These calculated values have been blurred a little, so none is exact.

When Ir2Si on Si(110), with segregated B (remark: this method failed its lab check) is treated with approximate r²SCAN with HSE06 band edges, the p-SBH is 0.18 eV.
Approximate r²SCAN+rVV10 with HSE06 band edges puts the CBO (BiOCl − CdPSe3) for a BiOCl/CdPSe3 heterobilayer at -0.69 eV.
Method: approximate r²SCAN (VASP, relaxed, spin orbit: False); property: electron SBH shift; structure: Sb for Si in the film (site 2, with 5 Ti and 2 Si as neighbours) at a contact of amorphous Ti0.50Si0.50 on Si, sample 4; value: -0.02 eV.
Within the approximate r²SCAN approximation, the ΔE relative to the closest pair (lowest found, q = +2, d = 3.15 Å) for Al on Si's site next to Cl on C's site in 4H-SiC (P63mc) takes the value 0.7 eV.
For a Be substitutional on Al paired with a Zn substitutional on Al (Be_Al–Zn_Al) in aluminium nitride, approximate HSE gives the (0/+) defect level above the top of the valence band as 0.12 eV.
The n-SBH for ScGa/AlN (10-10) (remark: this method failed its lab check), according to approximate r²SCAN with HSE06 band edges, is 1.67 eV.
For the VBO (WSe2 − BN) for a BN/WSe2 heterobilayer (remark: this method failed a lab check: barrier for holes), the approximate r²SCAN+rVV10 with HSE06 band edges value is about 1.43 eV.
In the approximate r²SCAN description of Sb in place of As at the interface of AlAs on GaAs(001) (1.56×10¹⁴ per cm²), the segregation energy E_seg from the GaAs interior is about -0.01 eV.
